Estimates for ideal, clean interfaces

estimated r²SCAN+rVV10 gives Sb(0001)/NaF(110) (remark: this method failed a lab check: a work of adhesion's change between two substrates) a work of separation of 0.2 J/m².
estimated r²SCAN+rVV10 predicts that R32 Ni3S2(10-11) on Pm-3m MgAu(111) has a work of separation of 1.65 J/m².
estimated r²SCAN+rVV10 predicts that Au(001)/Mg-terminated MgB2(0001) (remark: this method has passed no lab check, and failed one on pairs that react) has a work of separation of 3.12 J/m².
estimated r²SCAN+rVV10 gives trigonal CaZn2P2(0001) covered by tetragonal Ti5Se4(100) (remark: this method failed a lab check: work of separation) a work of separation of 0.49 J/m².
estimated r²SCAN+rVV10 predicts that Fm-3m Rh(111) on Fd-3m MgCu2(110) has a work of separation of 3.73 J/m².
estimated r²SCAN+rVV10 gives Cmcm TiSi2(021) on R-3m PtCoO2(01-12) a work of separation of 2.49 J/m².
estimated r²SCAN+rVV10 predicts that trigonal Hf2N2S(01-11) covered by orthorhombic TaVO5(100) has a work of separation of 0.61 J/m².
estimated r²SCAN+rVV10 gives L21 Co2FeAl(110) covered by cubic V3Sn(110) a work of separation of 5.02 J/m².